Learned estimates of DFT results for known or invented materials (not calculations)

Compound, Symmetry, System, Method, Remark, Result
a-Hf₀.₉₄Si₀.₀₆O₁.₈N₀.₁₄, -, -, ML-r2SCAN+rVV10, a learned potential made the glass, per-atom formation energy -3.53 eV atom⁻¹
In0.1875Ga0.8125As0.6875Sb0.3125/In0.25Al0.75As0.5625Sb0.4375 on InP(001), -, -, ML-HSE06 + SOC, this method failed a lab check, ΔEv (In₀.₁₈₇₅Ga₀.₈₁₂₅As₀.₆₈₇₅Sb₀.₃₁₂₅ relative to In₀.₂₅Al₀.₇₅As₀.₅₆₂₅Sb₀.₄₃₇₅) 0.21 eV
TiO₂(110) (brookite type) covered by Zn(0001), -, -, ML-r2SCAN+rVV10 with HSE06 band edges, -, n-type SBH 0.42 eV
Fe4IrGa2, P-6, -, ML-r2SCAN meta-GGA, -, K0 167 GPa
LaV on amorphous Al2O3, -, -, ML-r2SCAN meta-GGA, a learned potential made the glass, W_sep (unrelaxed) 2.90 J/m^2
a-TiO₂-Ga₂O₃-La₂O₃-ZrO₂ (molar ratio 83.8:6.7:5:4.5), -, -, ML-r2SCAN+rVV10, a learned potential made the glass, E 119 GPa
P4₂/mnm MoO₂(100) contact on Aea2 Si₂CN₄(100), -, -, ML-r2SCAN+rVV10 with HSE06 band edges, this method failed a lab check, n-type SBH 3.93 eV
Ca2PtF8, C2/m, -, ML-r2SCAN+U, -, effective hole mass 8.8 mₑ
PdAu₂Ag₂, C2/m, (101) face, ML-r2SCAN meta-GGA, -, electron work function 4.86 eV
Gd4O4S3, Amm2, -, ML-r2SCAN meta-GGA, -, ε∞ 5.67
LuVO4, I41/amd, "Lu migration by the vacancy mechanism, charge: 3, path: the easiest", ML-r2SCAN on a learned potential's paths, -, migration energy 2.42 eV
Ac4La2Te3O6, P-1, temperature: 300, ML-r2SCAN meta-GGA, -, "isotopically pure average lattice thermal conductivity at 300 K (r2SCAN, BTE) 3.3 W/mK"